Surrogate-model predictions for real and hypothetical materials (not first-principles results)

ML-r²SCAN with HSE06 band edges predicts that a C_O center in BaO6Te2 (Cmcm) (in the growth regime where the defect forms most readily) (remark: further charges may be stable) has a formation energy ΔEf with the Fermi level at the center of the bandgap of 5.9 eV.

ML-r²SCAN+rVV10 with HSE06 band edges predicts that Cd vacancy in Hg2CdTe3 (Cmc21) (in the growth that favours it most) (remark: further charges may be stable) has a formation energy ΔEf with the Fermi level at the center of the bandgap of 1.0 eV.

ML-r²SCAN with HSE06 band edges gives a Sb_Ge center in tetragonal garnet CaGeO3 (in the growth regime where the defect forms most readily) (remark: further charges may be stable) a formation energy ΔEf with the Fermi level at the center of the bandgap of -0.2 eV.

ML-r²SCAN with HSE06 band edges predicts that an Al_Zn center in CdS3Zn2 (Cc) (in the growth regime where the defect forms most readily) (remark: further charges may be stable) has a formation energy ΔEf with the Fermi level at the center of the bandgap of -0.5 eV.

ML-r²SCAN+rVV10 with HSE06 band edges gives a N_S center in Ag2SSnTe2 (Cmc2_1) (in the growth regime where the defect forms most readily) (remark: further charges may be stable) a formation energy ΔEf with the Fermi level at the center of the bandgap of 2.9 eV.

ML-r²SCAN+rVV10 with HSE06 band edges gives In on Cd's site in Cd3Se2S (Cc) (in the growth that favours it most) (remark: further charges may be stable) a formation energy ΔEf with the Fermi level at the center of the bandgap of -0.5 eV.

ML-r²SCAN with HSE06 band edges predicts that a Br_O center in BO12S3Y (C2/c) (in the growth regime where the defect forms most readily) (remark: further charges may be stable) has a formation energy ΔEf with the Fermi level at the center of the bandgap of 2.6 eV.

ML-r²SCAN with HSE06 band edges predicts that Ba vacancy in BaCu2O2 (Pnma) (in the growth that favours it most) (remark: further charges may be stable) has a formation energy ΔEf with the Fermi level at the center of the bandgap of 0.2 eV.

an ML model of the study of a defect (r²SCAN+rVV10, against HSE06's band edges) gives a Fe_Al center in AlCuS2 (Pna2_1) (remark: further charges may be stable) a defect formation energy at mid-gap under the most favorable growth conditions of -0.1 eV.

ML-r²SCAN+rVV10 with HSE06 band edges gives a Zn_i center in FrP3Zn4 (P4/mmm) (in the growth regime where the defect forms most readily) (remark: further charges may be stable) a formation energy ΔEf with the Fermi level at the center of the bandgap of 1.7 eV.

an ML model of the study of a defect (r²SCAN, against HSE06's band edges) predicts that a Mo_U center in BaKNiO6U (P4/nmm) (remark: further charges may be stable) has a defect formation energy at mid-gap under the most favorable growth conditions of 0.5 eV.

an ML model of the study of a defect (r²SCAN, against HSE06's band edges) predicts that N on O's site in Cu2Pa4O11 (C2/c) (remark: further charges may be stable) has a defect formation energy at mid-gap under the most favorable growth conditions of 3.0 eV.

an ML model of the study of a defect (r²SCAN, against HSE06's band edges) predicts that a Si_i center in GaN (P6_3mc) (remark: further charges may be stable) has a defect formation energy at mid-gap under the most favorable growth conditions of 6.5 eV.

ML-r²SCAN+rVV10 with HSE06 band edges gives Ga on Cd's site in Cd4TeSe3 (R3m) (in the growth that favours it most) (remark: further charges may be stable) a formation energy ΔEf with the Fermi level at the center of the bandgap of -0.1 eV.

ML-r²SCAN+rVV10 with HSE06 band edges gives a Te_Hg center in Ca3HgTe4 (Cc) (in the growth regime where the defect forms most readily) (remark: further charges may be stable) a formation energy ΔEf with the Fermi level at the center of the bandgap of 1.3 eV.

an ML model of the study of a defect (r²SCAN+rVV10, against HSE06's band edges) predicts that Fe on Ga's site in AgGa2O3(OH) (Pmn21) (remark: further charges may be stable) has a defect formation energy at mid-gap under the most favorable growth conditions of 0.4 eV.

ML-r²SCAN with HSE06 band edges predicts that O vacancy in BaTi4O9 (P321) (in the growth that favours it most) (remark: further charges may be stable) has a formation energy ΔEf with the Fermi level at the center of the bandgap of -1.7 eV.

ML-r²SCAN with HSE06 band edges predicts that a Be_i center in BeCaF4 (I4_1/amd) (in the growth regime where the defect forms most readily) (remark: further charges may be stable) has a formation energy ΔEf with the Fermi level at the center of the bandgap of -0.1 eV.

an ML model of the study of a defect (r²SCAN+rVV10, against HSE06's band edges) predicts that a Li_i center in Au3CsK2Sb2 (R-3m) (remark: further charges may be stable) has a defect formation energy at mid-gap under the most favorable growth conditions of 0.7 eV.

ML-r²SCAN+rVV10 with HSE06 band edges gives a Vac_P center in AlCdKP2 (P2/m) (in the growth regime where the defect forms most readily) (remark: further charges may be stable) a formation energy ΔEf with the Fermi level at the center of the bandgap of 1.5 eV.

ML-r²SCAN with HSE06 band edges gives U on Sr's site in Sr2Zr3O8 (C2/m) (in the growth that favours it most) (remark: further charges may be stable) a formation energy ΔEf with the Fermi level at the center of the bandgap of -1.7 eV.

ML-r²SCAN+rVV10 with HSE06 band edges gives a P_S center in S3Sb4Se3 (Pmc2_1) (in the growth regime where the defect forms most readily) (remark: further charges may be stable) a formation energy ΔEf with the Fermi level at the center of the bandgap of 0.8 eV.

ML-r²SCAN with HSE06 band edges predicts that a Vac_O center in Gd2O11Ti4 (C2/c) (in the growth regime where the defect forms most readily) (remark: further charges may be stable) has a formation energy ΔEf with the Fermi level at the center of the bandgap of -1.0 eV.

ML-r²SCAN+rVV10 with HSE06 band edges predicts that an As_Se center in AlMgScSe4 (Imma) (in the growth regime where the defect forms most readily) (remark: further charges may be stable) has a formation energy ΔEf with the Fermi level at the center of the bandgap of 1.4 eV.

an ML model of the study of a defect (r²SCAN+rVV10, against HSE06's band edges) gives a Pb_Bi center in Bi2OSe2 (P4/nmm) (remark: further charges may be stable) a defect formation energy at mid-gap under the most favorable growth conditions of 0.4 eV.

ML-r²SCAN+rVV10 with HSE06 band edges predicts that a Mg_i center in Ga2Mg2O5 (P2_1/m) (in the growth regime where the defect forms most readily) (remark: further charges may be stable) has a formation energy ΔEf with the Fermi level at the center of the bandgap of 1.3 eV.

an ML model of the study of a defect (r²SCAN+rVV10, against HSE06's band edges) predicts that a Nd_Bi center in BaBiFMg (P4/nmm) (remark: further charges may be stable) has a defect formation energy at mid-gap under the most favorable growth conditions of 2.9 eV.

ML-r²SCAN with HSE06 band edges gives a Se_Ge center in GeIn2Se (I-42d) (in the growth regime where the defect forms most readily) (remark: further charges may be stable) a formation energy ΔEf with the Fermi level at the center of the bandgap of -0.1 eV.

an ML model of the study of a defect (r²SCAN+rVV10, against HSE06's band edges) predicts that an I_i center in Bi2OS2 (P4/nmm) (remark: further charges may be stable) has a defect formation energy at mid-gap under the most favorable growth conditions of 3.9 eV.

ML-r²SCAN+rVV10 with HSE06 band edges gives an O_S center in AsS (Pbcn) (in the growth regime where the defect forms most readily) (remark: further charges may be stable) a formation energy ΔEf with the Fermi level at the center of the bandgap of 0.5 eV.

ML-r²SCAN+rVV10 with HSE06 band edges gives Te on Hf's site in Hf10Ge9TeO40 (C2) (in the growth that favours it most) (remark: further charges may be stable) a formation energy ΔEf with the Fermi level at the center of the bandgap of 1.2 eV.

ML-r²SCAN with HSE06 band edges predicts that Be on Al's site in MgAl2O4 (Cmcm) (in the growth that favours it most) (remark: further charges may be stable) has a formation energy ΔEf with the Fermi level at the center of the bandgap of 1.0 eV.